Surrogate-model predictions

| compound | theory | remark | result |
|---|---|---|---|
| TiN(001) on Nb2C(01−11) (anti-CdI2 structure) | surrogate r2SCAN+rVV10 | this method has passed no lab check, and failed one on pairs that react | work of interfacial separation per unit area 2.9 J/m2 |
| BaNb$_{2}$O$_{6}$(010) [C222$_{1}$] on top of ZrCoBi(110) [F$\bar{4}$3m] | surrogate r2SCAN+rVV10 | - | interface separation energy 1.4 J/m2 |
| InSe(0001) [R3m] on top of CuInSe$_{2}$(101) [I$\bar{4}$2d] | surrogate r2SCAN+rVV10 | - | interface separation energy 0.2 J/m2 |
| ZnGeAs$_{2}$(100) [I$\bar{4}$2d] on top of GaP(110) [F$\bar{4}$3m] | surrogate r2SCAN+rVV10 | - | interface separation energy 1.2 J/m2 |
| P21/c As2Se3(010) on I-42d AgInSe2(110) | surrogate r2SCAN+rVV10 | - | interface separation energy 0.3 J/m2 |
| Ir(111) [Fm$\bar{3}$m] on top of Ta$_{4}$N$_{5}$(001) [I4/m] | surrogate r2SCAN+rVV10 | - | interface separation energy 3.4 J/m2 |
| P21/m HfSe3(001) on P-43m Cu3TaS4(110) | surrogate r2SCAN+rVV10 | - | interface separation energy 0.5 J/m2 |
| ZrGe$_{2}$(010) [Cmcm] on top of Ba$_{2}$ZrO$_{4}$(001) [I4/mmm] | surrogate r2SCAN+rVV10 | this method failed a lab check: work of separation | interface separation energy 0.9 J/m2 |
| Ni$_{3}$Se$_{2}$(11$\bar{2}$0) [R32] on top of YPt$_{3}$(100) [Pm$\bar{3}$m] | surrogate r2SCAN+rVV10 | - | interface separation energy 3.3 J/m2 |
| Fm-3m Rh(100) on P63mc MgTe(10-10) | surrogate r2SCAN+rVV10 | this method failed a lab check: work of separation | interface separation energy 1.9 J/m2 |
| Ho(0001) [P6$_{3}$/mmc] on top of WS$_{2}$(0001) [P6$_{3}$/mmc] | surrogate r2SCAN+rVV10 | this method failed a lab check: work of separation | interface separation energy 1.5 J/m2 |
| Mo$_{3}$Te$_{4}$(10$\bar{1}$1) [R$\bar{3}$] on top of YZn(110) [Pm$\bar{3}$m] | surrogate r2SCAN+rVV10 | - | interface separation energy 1.9 J/m2 |
| Fm-3m CoSi2(110) on P21 Te2O5(001) | surrogate r2SCAN+rVV10 | this method failed a lab check: work of separation | interface separation energy 1.6 J/m2 |
| P21/m TaS3(10-1) on P-3m1 Ho2O2Se(0001) | surrogate r2SCAN+rVV10 | this method failed a lab check: work of separation | interface separation energy 0.4 J/m2 |
| Pnma SrSnO3(001) on Pna21 BiInO3(010) | surrogate r2SCAN+rVV10 | - | interface separation energy 2.5 J/m2 |
| RuAl(110) [Pm$\bar{3}$m] on top of LiI(100) [Fm$\bar{3}$m] | surrogate r2SCAN+rVV10 | this method failed a lab check: work of separation | interface separation energy 0.8 J/m2 |
| GeO$_{2}$(110) [P4$_{2}$/mnm] on top of Ag$_{3}$AsS$_{3}$(11$\bar{2}$0) [R3c] | surrogate r2SCAN+rVV10 | - | interface separation energy 0.7 J/m2 |
| PtSe$_{2}$(0001) [P$\bar{3}$m1] on top of Ta$_{2}$B(211) [I4/mcm] | surrogate r2SCAN+rVV10 | - | interface separation energy 1.9 J/m2 |
| Y$_{2}$C(0001) [R$\bar{3}$m] on top of NbC(100) [Fm$\bar{3}$m] | surrogate r2SCAN+rVV10 | - | interface separation energy 2.7 J/m2 |
| P-6m2 MoP(10-11) on R-3m Sb(0001) | surrogate r2SCAN+rVV10 | - | interface separation energy 1.5 J/m2 |
| Co$_{2}$AlSi$_{2}$(11$\bar{2}$0) [P$\bar{3}$m1] on top of CuAu(101) [P4/mmm] | surrogate r2SCAN+rVV10 | - | interface separation energy 2.7 J/m2 |
| YMg(100) [Pm$\bar{3}$m] on top of Tm(0001) [P6$_{3}$/mmc] | surrogate r2SCAN+rVV10 | - | interface separation energy 2.2 J/m2 |
| TaB(001) [Cmcm] on top of InPO$_{4}$(001) [Cmcm] | surrogate r2SCAN+rVV10 | this method failed a lab check: work of separation | interface separation energy 2.8 J/m2 |
| Ti$_{2}$GaC(0001) [P6$_{3}$/mmc] on top of Mg$_{4}$Ta$_{2}$O$_{9}$(0001) [P$\bar{3}$c1] | surrogate r2SCAN+rVV10 | this method failed a lab check: work of separation | interface separation energy 2.5 J/m2 |
| Cr$_{3}$Si(100) [Pm$\bar{3}$n] on top of ScPt(110) [Pm$\bar{3}$m] | surrogate r2SCAN+rVV10 | - | interface separation energy 3.3 J/m2 |
| ThRh$_{3}$(111) [Pm$\bar{3}$m] on top of PtGe$_{2}$(010) [Pnnm] | surrogate r2SCAN+rVV10 | - | interface separation energy 3.1 J/m2 |
| I4/mmm TiGa3(001) on Pbca ZnSb(100) | surrogate r2SCAN+rVV10 | this method failed a lab check: work of separation | interface separation energy 1.5 J/m2 |
| Nb$_{3}$B$_{4}$(001) [Immm] on top of MgSb$_{2}$O$_{6}$(001) [P4$_{2}$/mnm] | surrogate r2SCAN+rVV10 | this method failed a lab check: work of separation | interface separation energy 4.8 J/m2 |
| Nb(110) [Im$\bar{3}$m] on top of PdGe(011) [Pnma] | surrogate r2SCAN+rVV10 | - | interface separation energy 3.3 J/m2 |
| Ac(111) [Fm$\bar{3}$m] on top of GaAs(110) [F$\bar{4}$3m] | surrogate r2SCAN+rVV10 | this method failed a lab check: work of separation | interface separation energy 1.7 J/m2 |
| TiTe$_{2}$(0001) [P$\bar{3}$m1] on top of TiRe(110) [Pm$\bar{3}$m] | surrogate r2SCAN+rVV10 | - | interface separation energy 2 J/m2 |
| Pnma PtSi(011) on Pmmn Cu3Sn(100) | surrogate r2SCAN+rVV10 | - | interface separation energy 2.1 J/m2 |